Machine-learning estimates, not calculations

compound & functional & remark & work of separation [J/m²] \\
\hline
t-ZrO$_2$ (001) with a NaLuS$_2$ (10-14) overlayer & surrogate r2SCAN+rVV10 & - & 0.8 \\
orthorhombic CsPbBr$_3$ (010) with a ThRh$_3$ (100) overlayer & surrogate r2SCAN+rVV10 & this method failed a lab check: work of separation & 1.57 \\
Im-3m W(100) on I4/mmm TiAl3(001) & surrogate r2SCAN+rVV10 & - & 4.86 \\
P63/mmc Ru(0001) on Pnnm RuAs2(001) & surrogate r2SCAN+rVV10 & this method failed a lab check: work of separation & 3.5 \\